Estimates, from a fitted model

Columns: ML-estimated enthalpy of formation [eV/atom]; ML-estimated volume modulus [gigapascals]; ML-estimated volume per atom [Å³]; ML-estimated shear modulus [GPa]
CsKF2 [R-3m]: -2.9, 28.5, 22.5, 13.3
Yb2Hg2O5: -2.3, 103, 14.57, 39.0
Al6GaAs3P4: -0.67, 82, 21.3, 46.0
CuSeO4 (cupric selenate): -0.8, 54, 12.29, 29.1
YbSb3H6O6: -1.3, 34.1, 13.34, 17.5
HoTlF4: -3.5, 57, 16.37, 23.5
Cl3CsK2: -2.3, 17.2, 34.1, 8.5
PSe24I3: 0.03, 14.4, 30.2, 7.5